ML-r²SCAN+rVV10 predicts that Mg4Sb2Te (I-42d) has an electron mass (along c) of 0.46 m_e.

ML-r2SCAN gives Ba2Sr3CaZn2Si4O16 (P3m1) an electron mass (along c) of 0.47 m_e.

ML-r2SCAN predicts that AgZn2GaSe4 (I-42m) has an electron mass (along c) of 0.120 m_e.

ML-r²SCAN+rVV10 predicts that K2Si2Se4S (P-3m1) has an electron mass (along c) of 0.99 m_e.

ML-r²SCAN+rVV10 predicts that Rb2SBr2Cl4 (I4/m) has an electron mass (along c) of 0.43 m_e.

ML-r2SCAN predicts that CsRbTiF6 (P312) has an electron mass (along c) of 40 m_e.

ML-r2SCAN gives Sr3Si2O7 (I4/mmm) an electron mass (along c) of 0.78 m_e.

ML-r²SCAN+U gives ZnNiCoF6 (P-31c) an electron mass (along c) of 11.5 m_e.

ML-r2SCAN gives AgCdAlTe3 (P-1) an electron mass (along c) of 0.161 m_e.

ML-r2SCAN predicts that Ba3H5Cl (Cmcm) has an electron mass (along c) of 0.65 m_e.

ML-r2SCAN predicts that GaAsF6 (R-3) has an electron mass (along c) of 1.01 m_e.

ML-r2SCAN predicts that Ca(AlH4)2 (P3m1) has an electron mass (along c) of 1.07 m_e.

ML-r2SCAN predicts that Sr5Sb4O15 (P-3c1) has an electron mass (along c) of 0.40 m_e.

ML-r2SCAN gives Hf2SrMo2O8 (R3m) an electron mass (along c) of 2.60 m_e.

ML-r2SCAN gives TmLuO2(O2) (P21/m) an electron mass (along c) of 2.27 m_e.

ML-r²SCAN+rVV10 gives CsTa3SeBrCl8 (Cc) an electron mass (along c) of 4.0 m_e.

ML-r2SCAN predicts that PuO(ThO3) (P6_3/mmc) has an electron mass (along c) of 8.1 m_e.

ML-r2SCAN predicts that KHg(NO3)Cl2 (P6_3/mmc) has an electron mass (along c) of 1.20 m_e.

ML-r²SCAN+rVV10 predicts that CaMgAsCl (R-3m) has an electron mass (along c) of 1.95 m_e.

ML-r²SCAN+U predicts that Ca2ScGaO5 (Pnma) has an electron mass (along c) of 0.53 m_e.

ML-r2SCAN predicts that NbInBi2O2F8 (R-3m) has an electron mass (along c) of 2.51 m_e.

ML-r²SCAN+rVV10 gives C8H8FNO2 (P2_1/c) an electron mass (along c) of 4.7 m_e.

ML-r²SCAN+rVV10 gives FeSi3Ge3H8N10O2 (Pm) an electron mass (along c) of 0.95 m_e.

ML-r²SCAN+rVV10 predicts that MgCdZnS3 (P3m1) has an electron mass (along c) of 0.239 m_e.